Approximate values: calculated results with some random noise added.

If approximate r2SCAN is used for diffusion of Cu-site Ru via Cu vacancies in fcc Cu (Fm-3m), the resulting solute–vacancy pair binding energy (negative = repulsive) is about 0.0 eV.
If you need the solute–vacancy pair binding energy (negative = repulsive) for diffusion of Cu-site Ga via Cu vacancies in fcc Cu (Fm-3m), approximate r2SCAN gives about 0.2 eV.
The approximate r2SCAN solute–vacancy pair binding energy (negative = repulsive) for diffusion of Ni-site Au via Ni vacancies in fcc Ni (Fm-3m) is 0.31 eV.
The solute–vacancy pair binding energy (negative = repulsive) that approximate r2SCAN assigns to Ga migration by the vacancy mechanism in Rh (Fm-3m, fcc, on Rh's site, paired with a vacancy of Rh) is about 0.1 eV.
If approximate r2SCAN is used for Ni migration by the vacancy mechanism in W (Im-3m, bcc, on W's site, paired with a vacancy of W), the resulting solute–vacancy pair binding energy (negative = repulsive) is about 0.32 eV.
For diffusion of Pt-site Ni via Pt vacancies in fcc Pt (Fm-3m), we find the approximate r2SCAN solute–vacancy pair binding energy (negative = repulsive) to be about 0.1 eV.
We consider diffusion of Nb-site Ag via Nb vacancies in bcc Nb (Im-3m), for which the approximate r2SCAN solute–vacancy pair binding energy (negative = repulsive) is about 0.23 eV.
The approximate r2SCAN prediction for the solute–vacancy pair binding energy (negative = repulsive) of diffusion of Cu-site Au via Cu vacancies in fcc Cu (Fm-3m) is 0.2 eV.
Our approximate r2SCAN estimate of the solute–vacancy pair binding energy (negative = repulsive) for diffusion of Al-site Cr via Al vacancies in fcc Al (Fm-3m) (remark: The lowest form has the vacancy as far from the guest as the definition allows, so they may repel, and be kept together only by the definition) is about 0.10 eV.
The solute–vacancy pair binding energy (negative = repulsive) for Zr migration by the vacancy mechanism in Cu (Fm-3m, fcc, on Cu's site, paired with a vacancy of Cu), according to approximate r2SCAN, is about 0.3 eV.
